Machine-learning estimates, not calculations

formula  space group  case  functional  remark  trap level E_t − E_v (+/0) [eV]
alpha-Al2O3  R-3c  Ca on Al's site next to K on Al's site  estimated HSE06  shallow levels aren't counted  0.76